Estimates from a network trained on simulations for possibly hypothetical materials (not calculations).

According to ML-r2SCAN+rVV10 with HSE06 band edges, KCl(100)/BaO(100), lattice match 2 has a valence band lineup (KCl measured from BaO) of -2.79 eV.
According to ML-r2SCAN+rVV10 with HSE06 band edges, LiZnN(100)/AlF3(01-12) has a valence band lineup (LiZnN measured from AlF3) of 6.71 eV.